Calculated results with some random noise added

| crystal | case | theory | ΔE_m for 3D migration [eV] |
|---|---|---|---|
| zinc-blende boron nitride | S interstitial migration, q = 0 | approximate r2SCAN meta-GGA | 4.43 |
| zinc-blende ZnS | Zr interstitial migration, q = +2 | approximate r2SCAN meta-GGA | 1.39 |